Estimated by a model fitted to DFT

{"compound": "P63/mcm Hf5Si3(0001) on Pnma PbBr2(001)", "method": "estimated r2SCAN+rVV10", "remark": "this method failed a lab check: work of separation", "work of separation [J/m²]": 1.8}
{"compound": "Sb2Te (0001) [P-3m1]/CoSi2 (111) [Fm-3m]", "method": "estimated r2SCAN+rVV10", "work of separation [J/m²]": 0.8}
{"compound": "LaCu2 (10-10) [P6/mmm]/Bi2O2Se (103) [I4/mmm]", "method": "estimated r2SCAN+rVV10", "remark": "this method failed a lab check: work of separation", "work of separation [J/m²]": 2.1}
{"compound": "YPd3 (110) [Pm-3m]/Co2MnGa (100) [Fm-3m]", "method": "estimated r2SCAN+rVV10", "work of separation [J/m²]": 4}
{"compound": "MgB2 (10-10) [P6/mmm]/Ti3AlC (111) [Pm-3m]", "method": "estimated r2SCAN+rVV10", "work of separation [J/m²]": 5.4}
{"compound": "Pt2Si (100) [I4/mmm]/Ta (110) [Im-3m]", "method": "estimated r2SCAN+rVV10", "work of separation [J/m²]": 4.5}
{"compound": "BaMg2Bi2 (0001) [P-3m1]/KPrS2 (10-14) [R-3m]", "method": "estimated r2SCAN+rVV10", "work of separation [J/m²]": 0.7}
{"compound": "Fm-3m Co2MnGe(110) on F-43m BAs(110)", "method": "estimated r2SCAN+rVV10", "remark": "this method failed a lab check: work of separation", "work of separation [J/m²]": 2.5}